Surrogate-model predictions

We ran ML-estimated r²SCAN+rVV10 on the Ti(0001)–YPO$_{4}$(100) (zircon structure) interface (remark: this method failed a lab check: a work of adhesion's change between two substrates) and found that its work of separation W$_{sep}$ is 1.59 J/m2.
When orthorhombic LaGaO$_{3}$(001) covered by orthorhombic PtO$_{2}$(010) is calculated with ML-estimated r²SCAN+rVV10, the work of separation W$_{sep}$ is 2.73 J/m2.
When SiO$_{2}$(001) (P4$_{1}$2$_{1}$2) covered by cubic Ca(100) is calculated with ML-estimated r²SCAN+rVV10 (remark: this method failed a lab check: work of separation), the work of separation W$_{sep}$ is 2.97 J/m2.
We ran ML-estimated r²SCAN+rVV10 on C2/c Cu6Sn5(001) on Pm-3m TiRe(110) and found that its work of separation W$_{sep}$ is 3.44 J/m2.